Machine-learning estimates, not calculations

Crystal  Method  Remark  W_sep [J m⁻²]
tetragonal Y2BiO2 (001)/fcc Pd (100) junction  ML-predicted r2SCAN+rVV10  -  3.57
Nb(110) on MoB2(10−14) (rhombohedral MoB2 structure)  ML-predicted r2SCAN+rVV10  this method has passed no lab check, and failed one on pairs that react  5.09
trigonal Ti2O (0001)/monoclinic Ga2Se3 (010) junction  ML-predicted r2SCAN+rVV10  this method failed a lab check: work of separation  2.73
P4/mmm PdHg(101) on I-42d AgAlS2(101)  ML-predicted r2SCAN+rVV10  this method failed a lab check: work of separation  1.01